Estimates, from a fitted model

For each compound: ML-estimated thermal conductivity k [W/m·K]; ML-estimated formation enthalpy [eV/atom]; ML-estimated Young's modulus [GPa]; ML-estimated highest zone-centre phonon frequency [meV]
AgSmSeO | 1.6, -2.10, 92, 52.2
BaSb3 | 1.4, -0.62, 47.1, 21.4
K9Ba4Mn2InTe12 | 0.80, -1.31, 25.6, 24.7
MnTaTe3 (C2/m) | 1.7, -0.49, 49.2, 27.2
Zn0.92Hg0.08Se | 3.5, -0.80, 72, 28.1
YbGa5Hf (P4/mmm) | 25, -0.50, 123, 30.0
TmRhSb | 11, -1.03, 131, 25.5
Yb3Ga5O12 | 5.9, -2.86, 223, 95.7
Ho0.75Gd0.25S0.99O0.006 | 18, -2.29, 122, 37.3
Li6TePb | 2.2, -0.66, 48.0, 47.2
Ga10Pb6S21 (C2/m) | 1.2, -0.77, 48.7, 49.8
ZrMnO | 6.5, -1.92, 210, 58.0
K4PtCl6 | 0.77, -1.76, 21.3, 37.0
CaSe6 | 1.2, -0.56, 29.0, 33.6
Bi3Ir | 2.3, -0.13, 84, 19.1
Sn3Sb4Te9 | 0.58, -0.23, 45.9, 19.6
Gd3NbO7 | 1.0, -3.59, 182, 104
KYTe0.7W1.3O8 | 2.3, -2.45, 105, 113
TaPO | 7.5, -1.78, 253, 77.8
LuGaO3 | 10, -3.11, 224, 87.4
potassium lanthanum tetraphosphate | 2.4, -2.80, 70, 151
ZnIn4Ga2Se4S6 | 1.7, -0.80, 51, 46.6
Li2ZrTeS6 | 1.5, -1.07, 53, 54.9
MgFeO2 | 8.0, -2.29, 199, 66.2